Machine-learning estimates, not calculations

## rhombohedral As(0001) grown on cubic K(111)
estimated r2SCAN+rVV10 results
work per unit area to separate the interface into two free surfaces: 0.68 J/m²

## cubic V₃Si(100) grown on tetragonal CoPt(101)
estimated r2SCAN+rVV10 results
work per unit area to separate the interface into two free surfaces: 4.64 J/m²

## cubic CuAu₃(111) grown on tetragonal NbRu(101)
estimated r2SCAN+rVV10 results
work per unit area to separate the interface into two free surfaces: 3.47 J/m²

## tetragonal MnPt(101) grown on tetragonal Nb₃Si₂(111)
estimated r2SCAN+rVV10 results
work per unit area to separate the interface into two free surfaces: 3.61 J/m²

## cubic KBr(100) grown on hexagonal CrSi₂(10-10)
estimated r2SCAN+rVV10 results
work per unit area to separate the interface into two free surfaces: 0.67 J/m²

## I4/mcm TiSb2(101) on P4/mbm Nb3B2(110)
estimated r2SCAN+rVV10 results
work per unit area to separate the interface into two free surfaces: 3.42 J/m²

## ThO₂(111) with an AgMg(110) overlayer
estimated r2SCAN+rVV10 results
remark: this method failed a lab check: a work of adhesion's change between two substrates
reversible work per unit area to separate the interface into two free surfaces: 0.84 J/m²

## cubic LuIr₂(111) grown on cubic TbTe(100)
estimated r2SCAN+rVV10 results
work per unit area to separate the interface into two free surfaces: 2.28 J/m²

## Pnma NiSi(111) on P63/mmc Cr2AlC(0001)
estimated r2SCAN+rVV10 results
work per unit area to separate the interface into two free surfaces: 4.99 J/m²

## BaWO₄(001) with a Hf(0001) overlayer
estimated r2SCAN+rVV10 results
remark: this method failed a lab check: a work of adhesion's change between two substrates
reversible work per unit area to separate the interface into two free surfaces: 2.01 J/m²

## trigonal CaMg₂N₂(0001) grown on tetragonal CuBSe₂(110)
estimated r2SCAN+rVV10 results
work per unit area to separate the interface into two free surfaces: 0.53 J/m²

## tetragonal V₃B₂(201) grown on hexagonal Zr₅Ge₃(10-10)
estimated r2SCAN+rVV10 results
work per unit area to separate the interface into two free surfaces: 4.33 J/m²

## tetragonal Zr₂Si(101) grown on hexagonal La(0001)
estimated r2SCAN+rVV10 results
work per unit area to separate the interface into two free surfaces: 2.55 J/m²

## cubic Au(110) grown on hexagonal Tc(10-11)
estimated r2SCAN+rVV10 results
work per unit area to separate the interface into two free surfaces: 3.49 J/m²

## hexagonal Ru(10-10) grown on orthorhombic GeSe(100)
estimated r2SCAN+rVV10 results
remark: this method failed a lab check: work of separation
work per unit area to separate the interface into two free surfaces: 2.55 J/m²

## cubic ScSb(100) grown on cubic KMgF₃(100)
estimated r2SCAN+rVV10 results
remark: this method failed a lab check: work of separation
work per unit area to separate the interface into two free surfaces: 0.47 J/m²

## Pm-3m YZn(110) on P6/mmm ThIr5(11-21)
estimated r2SCAN+rVV10 results
work per unit area to separate the interface into two free surfaces: 4.04 J/m²

## monoclinic CoGe(100) grown on cubic V₃Sn(100)
estimated r2SCAN+rVV10 results
work per unit area to separate the interface into two free surfaces: 3.99 J/m²

## cubic TmTl(110) grown on cubic Na(110)
estimated r2SCAN+rVV10 results
work per unit area to separate the interface into two free surfaces: 0.98 J/m²

## cubic Ti₃InN(100) grown on rhombohedral KSmS₂(10-14)
estimated r2SCAN+rVV10 results
remark: this method failed a lab check: work of separation
work per unit area to separate the interface into two free surfaces: 1.58 J/m²

## hexagonal Ni₃N(10-11) grown on cubic Na(110)
estimated r2SCAN+rVV10 results
work per unit area to separate the interface into two free surfaces: 1.65 J/m²

## P63/mmc V2GaC(10-10) on P-3m1 BaMg2P2(10-11)
estimated r2SCAN+rVV10 results
remark: this method failed a lab check: work of separation
work per unit area to separate the interface into two free surfaces: 1.06 J/m²

## tetragonal CoGa₃(100) grown on cubic Ti₂C(100)
estimated r2SCAN+rVV10 results
work per unit area to separate the interface into two free surfaces: 3.18 J/m²

## Cu(111) on Mo2B(101) (CuAl2 structure)
estimated r2SCAN+rVV10 results
remark: this method has passed no lab check, and failed one on pairs that react
reversible work per unit area to separate the interface into two free surfaces: 3.6 J/m²

## cubic Mo₃Ge(110) grown on orthorhombic Si₂CN₄(100)
estimated r2SCAN+rVV10 results
remark: this method failed a lab check: work of separation
work per unit area to separate the interface into two free surfaces: 2.38 J/m²

## cubic LiCl(100) grown on trigonal Tm₂O₂S(01-11)
estimated r2SCAN+rVV10 results
work per unit area to separate the interface into two free surfaces: 0.66 J/m²

## orthorhombic NiSb₂(010) grown on TiO₂(112) (I4₁/amd)
estimated r2SCAN+rVV10 results
remark: this method failed a lab check: work of separation
work per unit area to separate the interface into two free surfaces: 0.34 J/m²

## tetragonal NbGa₃(101) grown on cubic CoAl(110)
estimated r2SCAN+rVV10 results
work per unit area to separate the interface into two free surfaces: 3.41 J/m²

## rock salt-structured TaN(110) with a Ce(111) overlayer
estimated r2SCAN+rVV10 results
remark: this method has passed no lab check, and failed one on pairs that react
reversible work per unit area to separate the interface into two free surfaces: 3.88 J/m²

## cubic V₃Sn(110) grown on cubic Cu₁₅Si₄(110)
estimated r2SCAN+rVV10 results
work per unit area to separate the interface into two free surfaces: 4.59 J/m²

## Fm-3m AgCl(100) on R-3m RbLuO2(0001)
estimated r2SCAN+rVV10 results
work per unit area to separate the interface into two free surfaces: 0.45 J/m²

## rhombohedral Ca₂PI(10-14) grown on orthorhombic In₄Te₃(010)
estimated r2SCAN+rVV10 results
work per unit area to separate the interface into two free surfaces: 0.36 J/m²